Estimates, from a fitted model

Columns: ML-estimated heat of formation [eV per atom]; ML-estimated Debye temperature [kelvin]
RbFeGeBi6O12 | -1.4 251
Bi2SeBrCl3 | -0.8 150
Ni2Si3 | -0.35 495
GaTeH7 | 0.12 185
CoMo | -0.03 419
LiNdSiO4 | -3.4 516
R-3 GeB2O4 | -2.3 535
AgBiTe3 | -0.16 149
Gd2Si2S7 | -1.6 279
LaCu1.1In0.9 | -0.40 224
Pnma CdDy2Te4 | -1.3 163
PAu | -0.08 185
LuOF | -4.2 380
HO2 | -0.11 285
AgCeCl6Cs2 | -2.2 163
ScClO | -3.3 358